# Surrogate-model predictions for real and hypothetical materials (not simulated directly)

## Ti4TcInAgAl(111) slab (Pmmm, #47)
ML-r2SCAN meta-GGA results
γ_surf: 1.92 J m⁻²

## PdInB8(20-23) slab (P-6m2, #187)
ML-r2SCAN meta-GGA results
γ_surf: 1.58 J m⁻²

## Ti5Ge3N(0001) slab (P63/mcm, #193)
ML-r2SCAN meta-GGA results
γ_surf: 2.02 J m⁻²

## CuAuZn3(201) slab (P21/m, #11)
ML-r2SCAN meta-GGA results
γ_surf: 1.01 J m⁻²

## CaScO2(01-12) slab (R-3m, #166)
ML-r2SCAN meta-GGA results
γ_surf: 0.91 J m⁻²

## MgAl2S4 (I-42m), (101) surface
ML-r2SCAN+rVV10 results
γ_surf: 0.76 J m⁻²

## V2CoAu2(11-20) slab (P-6m2, #187)
ML-r2SCAN meta-GGA results
γ_surf: 1.55 J m⁻²

## Mg10Al3Ga2Sb5Te10 (C2), (100) surface
ML-r2SCAN+rVV10 results
γ_surf: 0.58 J m⁻²

## rubidium selenide(331) slab (Fm-3m, #225)
ML-r2SCAN meta-GGA results
γ_surf: 0.20 J m⁻²

## Ca2Au6Zn3(10-14) slab (R-3c, #167)
ML-r2SCAN meta-GGA results
γ_surf: 0.93 J m⁻²

## HgLa6(111) slab (Cmcm, #63)
ML-r2SCAN+rVV10 results
γ_surf: 0.92 J m⁻²

## Tl2Pb(SeO4)2 (R-3m), (21-31) surface
ML-r2SCAN+rVV10 results
γ_surf: 0.42 J m⁻²